Formula & Symmetry & Method & Remark & Result \\
\hline
KxAg1−xNbO3 (x = 0.5)–KTaxNb1−xO3 (x = 0.5) heterointerface grown on SrTiO3(001) & - & an ML model of a dielectric-dependent hybrid + spin-orbit coupling & this method failed a lab check & valence band lineup (K0.5Ag0.5NbO3 measured from KTa0.5Nb0.5O3) 0.6 eV \\
Hf2Ga & I4/mcm & ML-r2SCAN & - & mean linear CTE at 300 K 8 ppm/K \\
rhombohedral YScFe9Ge3C & R3m, #160 & ML-PBEsol & - & E_f -0.3 eV per atom \\
monoclinic Cs2Mn(SO4)2·6H2O (110) & P2_1/c, #14 & ML-r2SCAN+U & - & E_surf 0.2 J/m² \\